Q: What does ML-r2SCAN with HSE06 band edges give for interstitial Mg in SrMg5As4 (P-3m1) (remark: further charges may be stable)?
A: The donor level (1+/0) above E_v is 1.53 eV.

Task: estimate the ML-r2SCAN with HSE06 band edges result for W_i in tristrontium tungstate (#148) (remark: further charges may be stable).
Answer: donor level (1+/0) above E_v 4.19 eV